Estimated by a model fitted to DFT

the Gd₃BiO₃(201̄) [C2/m]/As₂Te₃(100) [C2/m] interface was studied in ML-r2SCAN+rVV10, where its work of separation (WoS) equals 1.2 J m-2.

R-3c PrAlO3(10-14) on Fm-3m RbI(100) was studied in ML-r2SCAN+rVV10, where its work of separation (WoS) equals 0.3 J m-2.

Within ML-r2SCAN+rVV10, the ThSiO₄(110) [I4₁/amd]/CsAgO(100) [I4/m] interface is found to have a work of separation (WoS) of 0.8 J m-2.

Within ML-r2SCAN+rVV10, the Ni₂B(110) [I4/mcm]/Ag₂BaSnSe₄(010) [I222] interface (remark: this method failed a lab check: work of separation) is found to have a work of separation (WoS) of 2 J m-2.

Within ML-r2SCAN+rVV10, Fm-3m Al(111) on I4/mmm NbGa3(101) is found to have a work of separation (WoS) of 2.5 J m-2.

Within ML-r2SCAN+rVV10, Pm-3m ScAl3(100) on P-4m2 AlInAs2(100) [zincblende (110)] (remark: this method failed a lab check: work of separation) is found to have a work of separation (WoS) of 1.4 J m-2.

Within ML-r2SCAN+rVV10, the Ag₂F(101̄0) [P3̄m1]/BiO₂(111) [C2/c] interface (remark: this method failed a lab check: work of separation) is found to have a work of separation (WoS) of 1.2 J m-2.

Within ML-r2SCAN+rVV10, the Nb₃B₄(001) [Immm]/TiAlN₂(001) [P4/mmm] [rock salt (100)] interface is found to have a work of separation (WoS) of 3 J m-2.